Rough figures, taken from calculations and perturbed at random.

Note that the approximate r²SCAN lowest total energy found for defects 5.36 Å apart minus that of the nearest pair in the 0 charge state for a substitutional F impurity at the O site next to a substitutional N impurity at the O site in rhombohedral lanthanum aluminate (R3̄c) is about 0.06 eV.
Checked the approximate r²SCAN lowest total energy found for defects 4.71 Å apart minus that of the nearest pair in the +1 charge state for a substitutional As impurity next to a substitutional Si impurity in Ge (germanium) and got 0.05 eV.
What does approximate r²SCAN give for the lowest total energy found for defects 3.63 Å apart minus that of the nearest pair in the 0 charge state of Al on Ge's site next to F on O's site in α-quartz GeO2 (P3121)? 0.64 eV.
For a lattice vacancy next to a lattice vacancy in Ge (germanium) (remark: v_Ge–v_Ge(0) may not be converged), the approximate r²SCAN lowest total energy found for defects 5.68 Å apart minus that of the nearest pair in the 0 charge state is 1.44 eV.
Estimated lowest total energy found for defects 4.72 Å apart minus that of the nearest pair in the +1 charge state for a substitutional Ca impurity at the Y site next to an O vacancy defect in bixbyite yttrium oxide (approximate r²SCAN): about 0.62 eV.
The lowest total energy found for defects 4.77 Å apart minus that of the nearest pair in the 0 charge state for a substitutional Ca impurity at the Hf site next to an O vacancy defect in monoclinic hafnium oxide, according to approximate r²SCAN, is about 0.98 eV.
